Machine-learning estimates for possibly hypothetical materials:

We ran ML-r²SCAN with HSE06 band edges on the HfNi<sub>2</sub>Si<sub>2</sub>/c-BN(110) interface (remark: this method failed a lab check) and found that its n-type Schottky barrier height is 2.88 eV.
We ran ML-r²SCAN with HSE06 band edges on the LaZn/GaN(000-1) interface (remark: this method failed a lab check) and found that its n-type Schottky barrier height is 1.01 eV.
We ran ML-r²SCAN with HSE06 band edges on the Zr<sub>2</sub>Pd/β-Ga<sub>2</sub>O<sub>3</sub>(001) interface (remark: this method failed a lab check) and found that its n-type Schottky barrier height is -0.06 eV.
When the Hf<sub>3</sub>Si<sub>2</sub>/AlN(0001) interface is calculated with ML-r²SCAN with HSE06 band edges (remark: this method failed a lab check), the n-type Schottky barrier height is 2.11 eV.
When the CoSn<sub>2</sub>/SiGe(110) interface is calculated with ML-r²SCAN with HSE06 band edges (remark: this method failed a lab check), the n-type Schottky barrier height is 0.76 eV.
We ran ML-r²SCAN with HSE06 band edges on the ZrNi<sub>2</sub>Ga/Si(100) interface, with segregated S (remark: this method failed a lab check) and found that its n-type Schottky barrier height is 0.34 eV.
We ran ML-r²SCAN with HSE06 band edges on Zr2Ni on AlN(000-1) (remark: this method failed a lab check) and found that its n-type Schottky barrier height is 1.49 eV.
We ran ML-r²SCAN with HSE06 band edges on the BeCu/Ge(110) interface (remark: this method failed a lab check) and found that its n-type Schottky barrier height is 0.51 eV.
We ran ML-r²SCAN with HSE06 band edges on the Nb/SiGe(100) interface (remark: this method failed a lab check) and found that its n-type Schottky barrier height is 0.54 eV.
We ran ML-r²SCAN with HSE06 band edges on the NbCr<sub>2</sub>/InGaAs<sub>2</sub>(110) interface (remark: this method failed a lab check) and found that its n-type Schottky barrier height is -0.12 eV.
We ran ML-r²SCAN with HSE06 band edges on the Ag<sub>3</sub>In/Si(100) interface, with segregated Bi (remark: this method failed a lab check) and found that its n-type Schottky barrier height is 0.48 eV.
When TaGe2 on O-terminated diamond(111) is calculated with ML-r²SCAN with HSE06 band edges (remark: this method failed a lab check), the n-type Schottky barrier height is 3.70 eV.
We ran ML-r²SCAN with HSE06 band edges on the CuS/diamond(100) interface (remark: this method failed a lab check) and found that its n-type Schottky barrier height is 4.06 eV.
We ran ML-r²SCAN with HSE06 band edges on the ZrIr<sub>2</sub>/c-BN(001) interface (remark: this method failed a lab check) and found that its n-type Schottky barrier height is 3.70 eV.
We ran ML-r²SCAN with HSE06 band edges on the MgAu/Si(110) interface (remark: this method failed a lab check) and found that its n-type Schottky barrier height is 0.65 eV.
When the Y<sub>5</sub>Ge<sub>3</sub>/GaAs(100) interface is calculated with ML-r²SCAN with HSE06 band edges (remark: this method failed a lab check), the n-type Schottky barrier height is 0.30 eV.
We ran ML-r²SCAN with HSE06 band edges on Cr3Si on H-terminated diamond(110) (remark: this method failed a lab check) and found that its n-type Schottky barrier height is 4.91 eV.
When YH2 on diamond(001) is calculated with ML-r²SCAN with HSE06 band edges (remark: this method failed a lab check), the n-type Schottky barrier height is 4.33 eV.
When the MgPd/AlGaSb<sub>2</sub>(001) interface is calculated with ML-r²SCAN with HSE06 band edges (remark: this method failed a lab check), the n-type Schottky barrier height is 0.39 eV.
When the Ti<sub>3</sub>AlC<sub>2</sub>/c-BN(110) interface is calculated with ML-r²SCAN with HSE06 band edges (remark: this method failed a lab check), the n-type Schottky barrier height is 3.25 eV.
We ran ML-r²SCAN with HSE06 band edges on the IrGa/6H-SiC(000-1) interface (remark: this method failed a lab check) and found that its n-type Schottky barrier height is 1.11 eV.
When the NiZn/Ge(111) interface is calculated with ML-r²SCAN with HSE06 band edges (remark: this method failed a lab check), the n-type Schottky barrier height is 0.57 eV.
We ran ML-r²SCAN with HSE06 band edges on Ti2AlN on β-Ga2O3(001) (remark: this method failed a lab check) and found that its n-type Schottky barrier height is -0.21 eV.
When the Y<sub>2</sub>Au/SiGe(100) interface is calculated with ML-r²SCAN with HSE06 band edges (remark: this method failed a lab check), the n-type Schottky barrier height is 0.24 eV.